Within ML-DFT-r2SCAN, CeNi4Ge in R-3m (remark: probably metallic, and in good metals electrons carry most of the heat) is found to have a minimum lattice thermal conductivity κ_min of 0.94 W/m-K.

K₂O in R3̄m was studied in ML-DFT-HSE06, where its estimated direct band gap equals 3.12 eV.

PdTiY in P4/nmm was studied in ML-DFT-r2SCAN, where its unscreened Drude ħω_p equals 3.37 eV.

Sr4Cr3In3Bi4 in R3m was studied in ML-DFT-r2SCAN, where its D_calc equals 6.63 g/cm³.

Al₂Ni₅ in C2/c was studied in ML-DFT-r2SCAN, where its imaginary part of the interband dielectric function at 0.5 eV equals 92.

CuAgCaCl₄ in P4/mmm was studied in ML-DFT-r2SCAN, where its energy difference between the first and second conduction bands equals 1.61 eV.

Within ML-r²SCAN+rVV10, a-Ti₀.₄₆Pb₀.₃₂In₀.₂₂O₁.₅₇ (remark: a learned potential made the glass) is found to have a ⟨CN_cation⟩ of 5.39.

Within ML-DFT-r2SCAN, Cu₂ScMgS₈ in I4̄m2 is found to have a magnetic transition temperature (MFA) of 68 K.

Sn₁₁Hf₃₃Er₉Dy₃ in P3m1 was studied in ML-DFT-r2SCAN, where its θ_D equals 247 K.

Ga₃Al₇Y₆S₁₂O₁₂ in P2₁/c was studied in ML-DFT-r2SCAN, where its energy separation ΔE to the next valence band equals 0.002 eV.

Within ML-DFT-r2SCAN, SrAgCuGe2 in I-4m2 is found to have an elastic tensor component C44 of 44.6 GPa.

Within ML-r²SCAN+rVV10, Ru(0001) on top of Mo-terminated MoB₂(0001) is found to have an interfacial distance of 2.22 Å.